Surrogate-model predictions

ML-estimated DFT-HSE06 run on beta-Si3N4, Te–Y defect pair (Te_N–Y_Si) finished: binding energy (positive if they attract) (Te_N(+2) + Y_Si(0) → Te_N–Y_Si(+2)) = 2.14 eV
ML-predicted DFT-HSE06 run on ZnGaInO4 [P2/m], Si–K defect pair (Si_Zn–K_i), an ordered alloy finished: binding energy (positive if they attract) (Fermi level at the conduction band's bottom) = -0.66 eV
ML-DFT-HSE06 run on wurtzite GaN [P63mc], Hf–Sn defect pair (Hf_Ga–Sn_Ga) finished: binding energy (positive if they attract) (Hf_Ga(+1) + Sn_Ga(+1) + e⁻ → Hf_Ga–Sn_Ga(+1)) = -0.33 eV
ML-DFT-HSE06 run on ZrHfO4 [Pc], Sr–Ta defect pair (Sr_Hf–Ta_Zr), an ordered alloy finished: binding energy (positive if they attract) (between neutral defects) = 3.66 eV
surrogate DFT-HSE06 run on baddeleyite-type HfO2, I–W defect pair (I_O–W_Hf) finished: binding energy (positive if they attract) (I_O(+5) + W_Hf(+2) → I_O–W_Hf(+7)) = -1.65 eV
ML-DFT-HSE06 run on 4H-SiC [P63mc], Ag–F defect pair (Ag_C–F_C) finished: binding energy (positive if they attract) (Ag_C(0) + F_C(+1) → Ag_C–F_C(+1)) = 2.65 eV
surrogate DFT-HSE06 run on wurtzite ZnO, Ga–Zr defect pair (Ga_Zn–Zr_Zn) finished: binding energy (positive if they attract) (Fermi level at the valence band's top) = -0.87 eV
ML-predicted DFT-HSE06 run on hexagonal La2O3 [P-3m1], Li substitutional on La paired with interstitial vanadium finished: binding energy (positive if they attract) (Li_La(-2) + vanadium_i(0) → Li_La–vanadium_i(-2)) = 0.69 eV
ML-DFT-HSE06 run on monoclinic ZrO2, As–Ca defect pair (As_Zr–Ca_Zr) finished: binding energy (positive if they attract) (As_Zr(+1) + Ca_Zr(0) → As_Zr–Ca_Zr(+1)) = 0.78 eV
ML-DFT-HSE06 run on zinc blende InP, Lu–Ni defect pair (Lu_In–Ni_i) finished: binding energy (positive if they attract) (Lu_In(0) + Ni_i(+1) → Lu_In–Ni_i(+1)) = 0.13 eV
ML-DFT-HSE06 run on sinoite (Si2N2O), N–vacancy defect pair (N_O–V_N) finished: binding energy (positive if they attract) (N_O(+1) + v_N(+1) → N_O–v_N(+2)) = 1.11 eV
ML-predicted DFT-HSE06 run on antiferrodistortive TiSrO3, Li–Mn defect pair (Li_Sr–Mn_Ti) finished: binding energy (positive if they attract) (Li_Sr(-1) + Mn_Ti(-2) → Li_Sr–Mn_Ti(-3)) = -0.14 eV
ML-estimated DFT-HSE06 run on monoclinic Ga2O3, Be–Ni defect pair (Be_i–Ni_i) finished: binding energy (positive if they attract) (Be_i(+2) + Ni_i(+2) → Be_i–Ni_i(+4)) = -1.27 eV
ML-predicted DFT-HSE06 run on alpha-Al2O3, Ca–F defect pair (Ca_Al–F_O) finished: binding energy (positive if they attract) (Ca_Al(0) + F_O(+1) → Ca_Al–F_O(+1)) = 0.63 eV
ML-estimated DFT-HSE06 run on wurtzite BeO, Zr–vacancy defect pair (Zr_Be–V_Be) finished: binding energy (positive if they attract) (Zr_Be(0) + v_Be(-2) → Zr_Be–v_Be(-2)) = 0.87 eV
surrogate DFT-HSE06 run on α-quartz GeO2, Al–W defect pair (Al_Ge–W_Ge) finished: binding energy (positive if they attract) (Al_Ge(-1) + W_Ge(+2) → Al_Ge–W_Ge(+1)) = 1.7 eV